compound; space group; theory; me* [m_0]
Cs4SrTe6; P21/c; ML-r²SCAN+rVV10; 0.9
Ag2BiNdO2Te2; P4mm; ML-r²SCAN; 0.19
AgI4KMn; I-4; ML-r²SCAN+U+rVV10; 0.8
cubic Ca2K2O12S3; -; ML-r²SCAN; 0.6
H10N2O6P2; Pccn; ML-r²SCAN+rVV10; 0.8
Cl6GaTlU; P-31c; ML-r²SCAN+U+rVV10; 28
CdCl4FrK; P1; ML-r²SCAN+rVV10; 0.5
Sr5S3O14; Cc; ML-r²SCAN; 0.5
BaO11P4; P21/c; ML-r²SCAN; 0.6
As2C16F20MnN10O4; P-1; ML-r²SCAN+rVV10; 9
C8H8N8O7; P-1; ML-r²SCAN+rVV10; 9
Ba4Mg4MnSn3S12; P21; ML-r²SCAN; 1.5
AlBiCu2Se4; I-42m; ML-r²SCAN+rVV10; 0.7
Rb6Si2OS6; P21/c; ML-r²SCAN+rVV10; 0.4
LiNaRb2Te2; Ibam; ML-r²SCAN+rVV10; 0.26
Ca3EuFe20O28; P21/m; ML-r²SCAN+U; 5
F20Li3MgMn4; C2/c; ML-r²SCAN; 8
C2HO2Br3; C2/c; ML-HSE06 with spin-orbit coupling where it matters, over all directions; 3
Sr3InSi5NiO12; P3m1; ML-r²SCAN+U; 2.1
LiHgTeBr; Pmma; ML-r²SCAN+rVV10; 0.3
SbSnO4; R-3m; ML-r²SCAN; 0.5
Ag2Cl6LaRb; R3; ML-r²SCAN+rVV10; 1.6
C38H32O4Si4; P-1; ML-r²SCAN+rVV10; 7
NdBH17C11Se; P-1; ML-r²SCAN+rVV10; 2.6
BrSe4Tc3; P21/c; ML-r²SCAN; 2.0
B6BiLiNa2O12; P-1; ML-r²SCAN+U; 2.3
O4SiZn2; R3m; ML-HSE06 with spin-orbit coupling where it matters, over all directions; 0.4
CdO6Sb2; P321; ML-r²SCAN; 0.24
GeO2Sn; Pm; ML-r²SCAN+rVV10; 0.4
CsGaO6Si2; P21/c; ML-r²SCAN; 0.5
Ag2HgGeTe2S2; P-1; ML-r²SCAN+rVV10; 0.14
Bi2CrDyO6; P21/c; ML-r²SCAN+U; 0.7